Estimates, from a fitted model

For each compound: ML-estimated enthalpy of formation ΔH_f [eV per atom]; ML-estimated atomic volume Ω [Å³/atom]
MgSb₂S₆, -0.52, 23
Mg2Pd, -0.51, 18.5
CdPt, -0.38, 16.6
Na₃AlN₂ (Ia-3), -0.60, 13.7
Li12Cl10O, -2.10, 16.3
Pd₈Zr₂₁, -0.44, 20
RbCa₃Ga₄H₁₉, -0.24, 12.5
MgN₀.₆₂P₀.₃₈, -0.76, 13.8